Estimated by a model fitted to DFT

surrogate hybrid DFT (HSE06) predicts that interstitial Co next to interstitial Na in zinc-blende ZnSe (space group F-43m) has a binding energy (energy released on pairing) for neutral pair from neutral constituents of 0.19 eV.
surrogate hybrid DFT (HSE06) gives arsenic on the indium site complexed with boron on the zinc site in InGaZnO₄ (space group P2/m, No. 10) (modeled as an ordered alloy) a binding energy (energy released on pairing) for neutral pair from neutral constituents of 0.31 eV.
surrogate hybrid DFT (HSE06) predicts that a substitutional Cl impurity at the S site complexed with a missing W atom (Cl_S–v_W) in 2H-tungsten(IV) sulfide has a binding energy (energy released on pairing) for Cl_S⁰ + v_W²⁻ -> (Cl_S–v_W)²⁻ of 2.45 eV.
surrogate hybrid DFT (HSE06) gives a substitutional N impurity at the O site complexed with the vanadium interstitial in anatase titanium(IV) oxide a binding energy (energy released on pairing) for N_O¹⁻ + vanadiumᵢ²⁺ -> (N_O–vanadiumᵢ)¹⁺ of 0.48 eV.
ML-predicted hybrid DFT (HSE06) predicts that a substitutional Be impurity at the Si site complexed with a substitutional K impurity at the C site (Be_Si–K_C) in 4H-carborundum has a binding energy (energy released on pairing) for EF at the VBM of 3.86 eV.
ML-hybrid DFT (HSE06) predicts that a substitutional Li impurity at the Al site complexed with the Mn interstitial (Li_Al–Mnᵢ) in corundum (aluminum(III) oxide) has a binding energy (energy released on pairing) for Li_Al⁰ + Mnᵢ³⁺ -> (Li_Al–Mnᵢ)³⁺ of 2.87 eV.
surrogate hybrid DFT (HSE06) gives a substitutional Cd impurity at the Al site complexed with a substitutional Mg impurity at the Al site (Cd_Al–Mg_Al) in w-aluminium nitride a binding energy (energy released on pairing) for Cd_Al¹⁻ + Mg_Al¹⁻ -> (Cd_Al–Mg_Al)²⁻ of -0.6 eV.
ML-estimated hybrid DFT (HSE06) gives a substitutional Ga dopant complexed with a substitutional Sn dopant (Ga_C–Sn_C) in cubic diamond (carbon) a binding energy (energy released on pairing) for Ga_C¹⁻ + Sn_C⁰ -> (Ga_C–Sn_C)¹⁻ of -2.42 eV.
estimated hybrid DFT (HSE06) predicts that a substitutional Cl impurity at the O site complexed with the N interstitial (Cl_O–Nᵢ) in wurtzite zinc monoxide has a binding energy (energy released on pairing) for Cl_O¹⁺ + Nᵢ¹⁻ -> (Cl_O–Nᵢ)⁰ of 0.59 eV.
ML-hybrid DFT (HSE06) gives Hf on Mg's site next to Zn on Mg's site in MgO (space group Fm-3m) a binding energy (energy released on pairing) for Hf_Mg²⁺ + Zn_Mg¹⁺ -> (Hf_Mg–Zn_Mg)³⁺ of -0.64 eV.
ML-hybrid DFT (HSE06) predicts that Sn on Ga's site next to interstitial Co in wurtzite GaN (space group P63mc) has a binding energy (energy released on pairing) for Sn_Ga¹⁺ + Coᵢ¹⁺ + e⁻ -> (Sn_Ga–Coᵢ)¹⁺ of -0.33 eV.
ML-hybrid DFT (HSE06) predicts that a substitutional O impurity at the P site complexed with a substitutional Sb impurity at the In site (O_P–Sb_In) in zinc-blende indium monophosphide (space group F4̄3m, No. 216) has a binding energy (energy released on pairing) for EF at the VBM of -0.75 eV.